ThV4O12 (space group Pbcn) was studied in ML-DFT-r2SCAN, where its hole mass equals 10 m_e.
monoclinic C12H11N3O5 (space group P21) was studied in ML-r2SCAN+rVV10, where its hole mass equals 9 m_e.
Within ML-DFT-r2SCAN, triclinic TcY6CaSi8O28 (space group P1) is found to have a hole mass of 23 m_e.
monoclinic FeCoNiCuO4 (space group P2/c) was studied in ML-r2SCAN+U, where its hole mass equals 4 m_e.
Within ML-DFT-r2SCAN, monoclinic TiBe3O5 (space group Cm) is found to have a hole mass of 2.0 m_e.
Within ML-r2SCAN+rVV10, orthorhombic Sn2GeO6 (space group P212121) is found to have a hole mass of 7 m_e.
Rb4PdGe2O7 (space group P-1) was studied in ML-DFT-r2SCAN, where its hole mass equals 15 m_e.
triclinic OsRuSr2O6 (space group P-1) was studied in ML-r2SCAN+U, where its hole mass equals 2.2 m_e.
Na2LiTlCl6 (space group R3) was studied in ML-r2SCAN+rVV10, where its hole mass equals 7 m_e.
monoclinic PaTl2NaSe4 (space group P2/m) was studied in ML-r2SCAN+rVV10, where its hole mass equals 0.6 m_e.
Within ML-r2SCAN+rVV10, Li3Ca8Sn3P5Br10 (space group P-1) is found to have a hole mass of 1.1 m_e.
Within ML-r2SCAN+rVV10, Rb2CeY2S6 (space group C2/m) is found to have a hole mass of 1.7 m_e.
Within ML-r2SCAN+rVV10, C9H12N2O6 (space group P1) is found to have a hole mass of 9 m_e.
Within ML-r2SCAN+U+rVV10, orthorhombic Ni2SiO3(OH)2·H2O (space group Pca21) is found to have a hole mass of 9 m_e.
Within ML-r2SCAN+U, hexagonal Li2GeMo3O8 (space group P63mc) is found to have a hole mass of 4 m_e.
Within ML-DFT-r2SCAN, orthorhombic Hf2CaMgO6 (space group Imm2) is found to have a hole mass of 2.0 m_e.